# Estimates from a network trained on simulations (not first-principles results)

With ML-r²SCAN with HSE06 band edges, we obtain for O vacancy in Ag2HfGeO5 (P1) (remark: further charges may be stable) a charge-state transition level (+1/0) referenced to the VBM of 1.53 eV. With ML-HSE06, we obtain for a Fe_Cd center in Ga4Cd8Li3CsSe16 (I-42m) (remark: further charges may be stable) a charge-state transition level (+1/0) referenced to the VBM of 0.47 eV. With ML-HSE06, we obtain for an O_i center in In7Y8SbO24 (P-1) (remark: further charges may be stable) a charge-state transition level (+1/0) referenced to the VBM of 0.27 eV. With ML-r²SCAN with HSE06 band edges, we obtain for a Pb_Bi center in mullite-type Al4Bi2O9 (remark: further charges may be stable) a charge-state transition level (+1/0) referenced to the VBM of 0.84 eV. With ML-r²SCAN with HSE06 band edges, we obtain for a Cl_O center in NbBaSbO6 (P-31c) (remark: further charges may be stable) a charge-state transition level (+1/0) referenced to the VBM of 3.47 eV. With ML-r²SCAN+rVV10 with HSE06 band edges, we obtain for a vanadium dopant on a germanium site in K2GeSe3 (P-1) (remark: further charges may be stable) a charge-state transition level (+1/0) referenced to the VBM of 0.84 eV. With ML-r²SCAN with HSE06 band edges, we obtain for an Ag_In center in ordered Ga0.75In0.25N (Cm) (remark: further charges may be stable) a charge-state transition level (+1/0) referenced to the VBM of 0.60 eV. Calculations on a V_Br center in Sb3SBr7 (P3m1) with ML-DD-RSH-CAM (remark: further charges may be stable) yield a charge-state transition level (+1/0) referenced to the VBM of 2.18 eV. Calculations on a P_Cd center in cadmium silicon phosphide (I-42d) with ML-r²SCAN with HSE06 band edges (remark: further charges may be stable) yield a charge-state transition level (+1/0) referenced to the VBM of 1.04 eV. Calculations on a Nb_Ag center in GaAgTeS (Cc) with ML-r²SCAN+rVV10 with HSE06 band edges (remark: further charges may be stable) yield a charge-state transition level (+1/0) referenced to the VBM of 1.06 eV. With ML-r²SCAN with HSE06 band edges, we obtain for a Cl_O center in calcium magnesium carbonate (R-3) (remark: further charges may be stable) a charge-state transition level (+1/0) referenced to the VBM of 4.34 eV. With ML-HSE06, we obtain for N on O's site in Li3Zn2SbO6 (C2/m) (remark: further charges may be stable) a charge-state transition level (+1/0) referenced to the VBM of 0.96 eV. With ML-r²SCAN with HSE06 band edges, we obtain for an O_i center in NbSb3O7 (P2) (remark: further charges may be stable) a charge-state transition level (+1/0) referenced to the VBM of 0.80 eV. With ML-HSE06, we obtain for a La_Ba center in BaMo4O16Sb2 (P21) (remark: further charges may be stable) a charge-state transition level (+1/0) referenced to the VBM of 2.59 eV. Calculations on a Co_i center in bismuth trioxide (Pccn) with ML-HSE06 (remark: further charges may be stable) yield a charge-state transition level (+1/0) referenced to the VBM of 2.70 eV. With ML-r²SCAN with HSE06 band edges, we obtain for an O_i center in Hg2CaO2 (R-3m) (remark: further charges may be stable) a charge-state transition level (+1/0) referenced to the VBM of 0.45 eV. Calculations on a Ge_Cd center in CdAg2O4 (I41/a) with ML-DD-RSH-CAM (remark: further charges may be stable) yield a charge-state transition level (+1/0) referenced to the VBM of 2.00 eV. With ML-r²SCAN with HSE06 band edges, we obtain for a Ce_Ga center in bixbyite gallia (remark: further charges may be stable) a charge-state transition level (+1/0) referenced to the VBM of 3.31 eV. Calculations on a Fe_Mg center in WMg3O6 (R-3) with ML-HSE06 (remark: further charges may be stable) yield a charge-state transition level (+1/0) referenced to the VBM of 3.02 eV. Calculations on O on As's site in ZnAs2 (P21/c) with ML-HSE06 (remark: further charges may be stable) yield a charge-state transition level (+1/0) referenced to the VBM of 0.14 eV. Calculations on S on Mn's site in Mn4Ge3SeS6 (I41md) with ML-r²SCAN with HSE06 band edges (remark: further charges may be stable) yield a charge-state transition level (+1/0) referenced to the VBM of 0.30 eV. With ML-HSE06, we obtain for a Sn_Si center in ZnBeSi2As4 (I-4) (remark: further charges may be stable) a charge-state transition level (+1/0) referenced to the VBM of 0.01 eV. Calculations on a Li_Mg center in magnesium pyrovanadate (P21/c) with ML-DD-RSH-CAM (remark: further charges may be stable) yield a charge-state transition level (+1/0) referenced to the VBM of 1.63 eV. Calculations on a Bi_Se center in Hf2N2Se (P63/mmc) with ML-DD-RSH-CAM (remark: further charges may be stable) yield a charge-state transition level (+1/0) referenced to the VBM of 0.36 eV.